Calculated results with some random noise added

crystal, space group, case, theory, result
MgO, -, "Sb in interstitial configuration in the -1 charge state, rock-salt", approximate HSE06, long-range migration barrier (in all three dimensions) 1.31 eV
AlN, P63mc, "P hopping via vacancies, wurtzite, on N's site, paired with a vacancy of N, charge +1", approximate HSE06, migration barrier (within the (0 0 1) plane) 4.55 eV